Estimates, from a fitted model

ML-estimated thermal conductivity [W/(m K)]:
Ca4GdAu3O10 is 1.96
BaH4CrO6 is 1.59
Si0.72Ge0.28 is 52
MgSe3 is 1.57
In0.01Bi0.99VO4 is 2.02
FeNiSb is 20.1
HfPdAl is 13.6
Ta2Co3O8 is 2.86
Li0.65Ag0.35InSe2 (Pna2_1, #33) is 1.20
Ce6OsAs2 is 1.30
AlBiSe3 is 0.72
Dy3Al5O12 is 9.2
CsNa2I3 (Pnma, #62) is 0.58
Si0.0101Ti0.9969S2 is 5.7
Lu2Ru2O7 is 3.64
Er6MnTe2 is 1.33
Sc4Si2Cl2O9 is 5.5
CuCo0.29Sn1.71S4 is 1.17
Ca2Ti2Ge3 is 2.33
Rb8Ti10CrHO26 is 1.76
Mg2Si0.7Ge0.3 is 3.99
S2O (Pn-3m, #224) is 4.22
AgScSe2 is 1.08
SSe3Hg4 is 0.72